Surrogate-model predictions

- quartz-type GeO2, I on O's site next to Zr on Ge's site: ML-HSE06 fixed-charge binding energy (q = +3) 1.15 eV
- monoclinic HfO2 [P21/c], complex of Br in place of one O atom and Nb in place of one Hf atom: ML-predicted HSE06 binding energy (positive if they attract) (Br_O(+1) + Nb_Hf(0) → Br_O–Nb_Hf(+1)) 0.33 eV
- monoclinic ZrO2 [P21/c], nearest-neighbour pair of the Cu_i defect and a single S atom replacing O: estimated HSE06 fixed-charge binding energy for S_O(+2) + Cu_i(+2) → S_O–Cu_i(+4) -0.39 eV
- fluorite CeO2, substitutional Sc on the Ce site adjacent to Te at a site normally held by O: ML-estimated HSE06 charge-neutral pair binding energy 1.9 eV
- θ-Al2O3 [C2/m], As in place of one Al atom next to Cl on the O site: ML-predicted HSE06 binding energy for As_Al(0) + Cl_O(+1) → As_Al–Cl_O(+1) 0.61 eV
- zinc-blende CdTe, Br_Te-Br_Te complex: ML-estimated HSE06 binding energy of the neutral pair -0.04 eV
- wurtzite ZnO, Ni interstitial directly beside the Be-on-Zn substitution: ML-predicted HSE06 binding energy, neutral complex from neutral partners 0.41 eV
- hexagonal GaN, nearest-neighbor pair of an extra, interstitial Co atom and substitutional As on the N sublattice: ML-HSE06 binding energy (positive if they attract) (As_N(+1) + Co_i(+2) → As_N–Co_i(+3)) 0.32 eV
- CaF2 [Fm-3m], Y_Ca substitutional defect directly beside the Ge_Ca substitutional defect: ML-predicted HSE06 pair binding energy (Ge_Ca(-2) + Y_Ca(+1) → Ge_Ca–Y_Ca(-1)) 1.12 eV
- InGaZnO4 [P2/m], complex of fluorine substituting for oxygen and scandium in place of one zinc atom, an ordered alloy: estimated HSE06 binding energy (positive if they attract) (F_O(+1) + Sc_Zn(+1) → F_O–Sc_Zn(+2)) -0.34 eV
- monoclinic Ga2O3, Ti on Ga's site next to interstitial Cu: estimated HSE06 fixed-charge binding energy for Ti_Ga(+1) + Cu_i(+1) → Ti_Ga–Cu_i(+2) -0.27 eV
- C [Fd-3m], Se_C substitution paired with a vacant C site: estimated HSE06 energy released by the reaction Se_C(+2) + v_C(-1) → Se_C–v_C(+1) 7.69 eV
- 4H-SiC [P63mc], C_Si-In_C pair: ML-predicted HSE06 complex binding energy for total charge +1 2.23 eV
- bixbyite In2O3, extra C atom between lattice sites paired with one K atom in an interstitial position at nearest-neighbour distance: estimated HSE06 charge-neutral pair binding energy 0.41 eV
- HfZrO4 [Pc], complex of the Re_Hf substitutional defect and one Na atom in place of a host Zr atom at nearest-neighbour separation, an ordered alloy: ML-predicted HSE06 charge-conserving binding energy for Na_Zr(-3) + Re_Hf(+3) → Na_Zr–Re_Hf(0) 1.88 eV
- ZB InP, O on P's site next to Zr on In's site: ML-estimated HSE06 complex binding energy with E_F at mid-gap -0.09 eV
- bixbyite Y2O3, Hf on Y's site next to Ti on Y's site: surrogate HSE06 energy lowering upon pairing, Hf_Y(+1) + Ti_Y(0) → Hf_Y–Ti_Y(+1) 0.14 eV
- zinc-blende AlAs [F-43m], extra H atom between lattice sites and K occupying one Al site on neighbouring sites: ML-HSE06 binding energy with pair and constituents neutral 2.06 eV
- silicon, first-neighbour pair formed by the Ag_Si substitutional defect and one Cl atom in an interstitial position: ML-estimated HSE06 equilibrium binding energy at the conduction band's bottom 1.42 eV
- quartz (SiO2) [P3221], C at a site normally held by Si directly beside the Li-on-Si substitution: ML-HSE06 binding energy for C_Si(+1) + Li_Si(+1) → C_Si–Li_Si(+2) 1.22 eV
- wurtzite AlN, As_N-Sn_Al pair: ML-estimated HSE06 complex binding energy, As_N(0) + Sn_Al(+1) → As_N–Sn_Al(+1) 0.24 eV
- β-Si3N4, Na_Si-O_N pair: ML-predicted HSE06 binding energy (positive if they attract) (Na_Si(-1) + O_N(+1) → Na_Si–O_N(0)) 2.43 eV
- CuAu-type InGaAs2, nearest-neighbour pair of an interstitial Fe atom and one Y atom in place of a host In atom, an ordered alloy: ML-predicted HSE06 complex binding energy, Y_In(0) + Fe_i(0) → Y_In–Fe_i(0) 0.14 eV
- diamond-cubic Ge, As_Ge-Na_Ge pair: ML-predicted HSE06 binding energy of the -2 complex 1.36 eV